{"compound": "P4/mbm YB4(100) on R-3m KTbS2(10-11)", "method": "ML-r2SCAN+rVV10 with HSE06 band edges", "remark": "this method failed a lab check; 4f levels left out", "n-type barrier height [eV]": 0.59}
{"compound": "B2 ThTe (110)/rhombohedral CuInO2 (11-20) interface", "method": "ML-r2SCAN+rVV10 with HSE06 band edges", "remark": "this method failed a lab check", "n-type barrier height [eV]": -0.03}
{"compound": "orthorhombic CrB (111)/wurtzite-stannite Cu2CdSiSe4 (010) interface", "method": "ML-r2SCAN+rVV10 with HSE06 band edges", "remark": "this method failed a lab check", "n-type barrier height [eV]": 0.50}
{"compound": "Cmcm TiSi2(010) on Pnma GdAlO3(100), fit 3", "method": "ML-r2SCAN+rVV10 with HSE06 band edges", "remark": "this method failed a lab check; 4f levels left out", "n-type barrier height [eV]": 2.42}
{"compound": "P6/mmm SrAg5(10-10) on I4/mmm Sr3Ti2O7(001)", "method": "ML-r2SCAN+rVV10 with HSE06 band edges", "remark": "this method failed a lab check", "n-type barrier height [eV]": 0.35}
{"compound": "cubic ErSb (100)/cubic PbSe (110) interface", "method": "ML-r2SCAN+rVV10 with HSE06 band edges", "remark": "this method failed a lab check; 4f levels left out", "n-type barrier height [eV]": -0.32}
{"compound": "monoclinic TaSb2 (20-1)/cubic NaCl (100) interface", "method": "ML-r2SCAN+rVV10 with HSE06 band edges", "remark": "this method failed a lab check", "n-type barrier height [eV]": 3.87}
{"compound": "tetragonal Hf3Te2 (001)/defect chalcopyrite ZnAl2Se4 (100) interface", "method": "ML-r2SCAN+rVV10 with HSE06 band edges", "remark": "this method failed a lab check", "n-type barrier height [eV]": 0.40}
{"compound": "hexagonal Ru (0001)/orthorhombic Sb2Se3 (100) interface, fit 2", "method": "ML-r2SCAN+rVV10 with HSE06 band edges", "remark": "this method failed a lab check", "n-type barrier height [eV]": 0.66}
{"compound": "tetragonal Sr2Nb5O9 (001)/cubic spinel ZnAl2S4 (110) interface", "method": "ML-r2SCAN+rVV10 with HSE06 band edges", "remark": "this method failed a lab check", "n-type barrier height [eV]": 0.36}
{"compound": "cubic ScAl3 (110)/tetragonal Sm2O2Te (102) interface, fit 3", "method": "ML-r2SCAN+rVV10 with HSE06 band edges", "remark": "this method failed a lab check; 4f levels left out", "n-type barrier height [eV]": 0.41}
{"compound": "hexagonal TaB2 (0001)/hexagonal Si3N4 (10-10) interface, fit 2", "method": "ML-r2SCAN+rVV10 with HSE06 band edges", "remark": "this method failed a lab check", "n-type barrier height [eV]": 3.33}
{"compound": "monoclinic Nb2Se3 (10-1)/rhombohedral LaCuO2 (01-12) interface", "method": "ML-r2SCAN+rVV10 with HSE06 band edges", "remark": "this method failed a lab check", "n-type barrier height [eV]": 2.31}
{"compound": "rhombohedral PtTe (0001)/orthorhombic Zn2SnO4 (001) [spinel (100)] interface", "method": "ML-r2SCAN+rVV10 with HSE06 band edges", "remark": "this method failed a lab check", "n-type barrier height [eV]": 1.05}
{"compound": "orthorhombic NiGe (101)/SrB2O4 (101) (Pbcn) interface", "method": "ML-r2SCAN+rVV10 with HSE06 band edges", "remark": "this method failed a lab check", "n-type barrier height [eV]": 2.72}
{"compound": "TaN (10-10) (P-6m2)/palmierite-type Ba3P2O8 (0001) interface", "method": "ML-r2SCAN+rVV10 with HSE06 band edges", "remark": "this method failed a lab check", "n-type barrier height [eV]": 5.58}